Estimated by a model fitted to DFT

formula; space group; case; method; result
TiO2; P42/mnm; migration of interstitial arsenic, rutile, charge +3; ML-predicted r2SCAN; activation energy for migration 1.41 eV
bixbyite In2O3; -; +2 state of mobile interstitial Cr; ML-predicted HSE06; hopping barrier for long-range diffusion 0.99 eV
ZrO2; -; diffusing Re interstitials in charge state +3, monoclinic; surrogate r2SCAN; migration barrier 2.93 eV
C54 TiSi2; -; P_Ti + V_Ti complex; estimated r2SCAN; hopping barrier for long-range diffusion 3.88 eV
GeO2; P3121; mobile interstitial Cd, q = +2, α-quartz; surrogate r2SCAN; migration energy 0.29 eV
AlAs; F-43m; vacancy-mediated P diffusion, zinc-blende, on As's site, paired with a vacancy of As, charge -2; estimated r2SCAN; long-range migration barrier 2.6 eV
LiTaO3; R3c; Mn migration by the interstitial mechanism, rhombohedral, charge +3; ML-estimated r2SCAN; migration energy 1.76 eV
Y3Al5O12; Ia-3d; Ta migration by the interstitial mechanism, garnet, charge +2; estimated r2SCAN; energy barrier for diffusion (excluding formation) 1.4 eV
HfO2; -; interstitial Co atoms in the +1 charge state, polar orthorhombic; ML-estimated HSE06; migration barrier 2.04 eV
Sc2O3; Ia-3; vacancy-mediated sulfur diffusion, bixbyite, on O's site, paired with a vacancy of O, charge 0; ML-r2SCAN; migration barrier 3.13 eV
CdTe; -; +2 state of the interstitial W atom, zinc-blende; estimated r2SCAN; rate-limiting migration barrier 0.99 eV
GaAs; -; F_As bound to a nearest-neighbour As vacancy in the +1 charge state, zinc-blende; ML-predicted r2SCAN; diffusion barrier 2.53 eV
SiC; P63mc; Lu_Si bound to a nearest-neighbour Si vacancy with charge +1, 4H; estimated HSE06; migration barrier 6.42 eV
ZnSe; F-43m; Ge migration by the interstitial mechanism, zinc-blende, charge +2; ML-r2SCAN; rate-limiting migration barrier 0.87 eV
Rh; -; substitutional I on the Rh sublattice diffusing with a Rh vacancy, fcc; ML-estimated r2SCAN; long-range migration barrier 1.82 eV
GaP; F-43m; arsenic migration by the vacancy mechanism, zinc-blende, on P's site, paired with a vacancy of P, charge -2; estimated r2SCAN; hopping barrier for long-range diffusion 2.7 eV
cuprite Cu2O; -; P_int in the +1 charge state; surrogate HSE06; hopping barrier for long-range diffusion 0.94 eV
La2O3; P-3m1; migration of interstitial zirconium, hexagonal, charge 0; ML-predicted HSE06; migration barrier 1.16 eV
zinc-blende GaSb; -; La_Ga + V_Ga complex carrying total charge +3; ML-estimated r2SCAN; migration barrier 2.08 eV
Si; Fd-3m; C interstitial with charge -2, diamond-cubic; estimated r2SCAN; diffusion barrier 0.68 eV
SiGe; F-43m; interstitial I diffusion, ordered zinc-blende, charge -1; ML-predicted r2SCAN; kinetic barrier to long-range diffusion 1.41 eV
fluorite-type CoSi2; -; Se_Si + V_Si complex; surrogate r2SCAN; migration barrier 2.24 eV
ZnO; P63mc; Ni atom at an interstitial site in charge state 0, wurtzite; ML-predicted HSE06; migration barrier 0.71 eV
germanium; -; diffusing Ni interstitials in charge state +1; surrogate r2SCAN; migration barrier 0.13 eV
zinc-blende BAs; -; Sr_B bound to a nearest-neighbour B vacancy with charge +2; ML-r2SCAN; migration barrier 3.79 eV
YF3; Pnma; Sb interstitial [+5], orthorhombic; surrogate HSE06; migration energy 2.34 eV
GaN; P63mc; interstitial Mo atom carrying total charge 0, wurtzite; ML-HSE06; activation energy for migration 2.08 eV
rutile SnO2; -; Fe on interstitial sites carrying total charge +1; ML-HSE06; migration energy 0.23 eV
wurtzite BeO; -; interstitially diffusing Zr with charge 0; estimated r2SCAN; energy barrier for diffusion (excluding formation) 1.46 eV
LaAlO3; -; H on interstitial sites with charge +1, rhombohedral; ML-estimated r2SCAN; migration enthalpy 0.54 eV
Y2O3; -; Te_i [+6], bixbyite; ML-r2SCAN; diffusion barrier 2.64 eV
Ti; P63/mmc; Mn_Ti–V_Ti pair, hcp; ML-r2SCAN; migration energy 0.7 eV